All values below are estimates from a machine-learned model of what the named method would give, not calculations or measurements. Some random noise has been added.

The ML-predicted r2SCAN value of the interface segregation energy (lowest-energy interface site minus semiconductor bulk site) for one Al atom in an interstitial position sitting between the Pb film and the Si(110) surface (remark: an idealized interface) is about -2.5 eV.
Note that the ML-predicted HSE06 binding energy (neutral pair relative to its separate neutral parts, positive if bound) for the nearest-neighbour pair of Mg at a site normally held by La and the O monovacancy in La2O3 (P-3m1) is 3.6 eV.
Result for the first-neighbour pair formed by Nb at an interstitial site and substitutional W on the Ge site in Ge (Fd-3m), ML-predicted HSE06 level, pair binding energy (neutral charge states, negative if unbound): 2.6 eV.
The ML-predicted r2SCAN interface segregation energy (lowest-energy interface site minus semiconductor bulk site) for an interface between HfMo2 and Si(001) containing an interstitial O atom (remark: an idealized interface) is -0.6 eV.
Property: segregation energy (minimum dopant energy over interface sites minus its energy within the semiconductor); system: the Be-on-Si substitution placed at the Y2Au (relaxed from COD 2018284)-on-Si(001) interface (remark: an idealized interface); ML-predicted r2SCAN value: about -2.6 eV.
The segregation energy (negative when the best interface site is more stable than a site inside the semiconductor) obtained with ML-predicted r2SCAN for an extra Al atom between lattice sites at the interface of SiGe3(001) with an overlayer of amorphous Dy0.6Hf0.4O1.7 (remark: an idealized interface; a learned potential made the glass) is -6.9 eV.
For a defect pair in Ge (Fd-3m) with the Hf_i defect next to Ag on a host lattice site, the neutral-pair binding energy (positive when the pair is more stable than its separate neutral parts) at the ML-predicted HSE06 level of theory is 2.1 eV.
Next is N-ended ε-Fe2N-type Ta2N(-12-11) covered first with 7.8 S atoms per square nanometre and then with In(101) (remark: not checked against measurements), where ML-predicted r2SCAN puts the relaxed separation energy per unit area at 0.1 J/m2.
For a system consisting of an empty La lattice site and an interstitial Ni atom in adjacent positions in the LaAlO3 (R-3c) lattice, the ML-predicted HSE06 neutral complex binding energy is 6.77 eV.
We consider Pb(001) in contact with Fe2P-type Pd2Si(10-11) across an interface containing Cl at a dose of 9.4e14 cm^-2 (remark: not checked against measurements), for which the ML-predicted r2SCAN work of separation (relaxed, with the impurity staying on whichever surface gives the lower energy) is 0.4 J/m².
We report the ML-predicted r2SCAN separation energy per unit area (after relaxation, impurity kept on the side that minimizes the energy) for the Ag(001)/Nb2O5(111) (B-type pentoxide structure) junction incorporating S at a coverage of 1.00 ML (remark: not checked against measurements) as about 0.0 J/m2.
For reference, the ML-predicted r2SCAN separation energy per unit area (after relaxation, impurity kept on the side that minimizes the energy) for an interface holding 13.1 Mg atoms per square nanometre between Ta(110) and rock salt-type HfC(001) (remark: not checked against measurements) is about 1.6 J/m².
Method: ML-predicted HSE06; property: binding energy (energy released when two neutral defects form a neutral pair); structure: the Sb-on-Si substitution in the first coordination shell of Mn occupying one Ge site in SiGe, ordered as zinc blende (the real alloy is random); value: 1.67 eV.
The ML-predicted r2SCAN relaxed work of separation (cost per unit area of detaching the film, with the impurity on the more favourable face) for Rh(111) in contact with ZrO2(-111) (baddeleyite structure) across an interface containing Cl at 0.75 monolayer coverage (remark: not checked against measurements) is about 0.2 J/m².
